# Predictions of a model fitted to DFT for possibly hypothetical materials

- SrCo2Sn2 [#139], (001)-oriented surface: ML-DFT (r2SCAN) energy of chlorine adsorption with the regularized-restored SCAN (r²SCAN) functional -2.34 eV
- MoCl4 [P41], at 300 K: ML-r2SCAN+rVV10 isotopically pure lattice thermal conductivity 1.03 W m⁻¹ K⁻¹
- In2SrZn [Fm-3m]: ML-DFT (r2SCAN) predicted bandgap energy 0.00 eV
- Mg9Zn3B2Se15 [#85]: ML-r2SCAN and r2SCAN+rVV10 low-frequency dielectric constant 8.3